Learned estimates of DFT results for possibly hypothetical materials (not first-principles results).

crystal, space group, system, method, result
tetragonal GdGaO3, P-4m2, T/K = 300, ML-DFT-r2SCAN, lattice contribution to thermal conductivity in the isotopically pure limit 8.1 W/(m·K)
tetragonal MgAlGaTe4, I-4, temperature: 300, ML-DFT-r2SCAN, "isotopically pure average lattice thermal conductivity at 300 K (r2SCAN, BTE) 4.8 W/(m·K)"
triclinic SrZnMn(PO4)2, P-1, T/K = 300, ML-r²SCAN+U, lattice contribution to thermal conductivity in the isotopically pure limit 1.89 W/(m·K)
tetragonal ZrBe2GeS5, I-42m, -, ML-DFT-r2SCAN, "isotopically pure average lattice thermal conductivity at 300 K (r2SCAN, BTE) 4.3 W/(m·K)"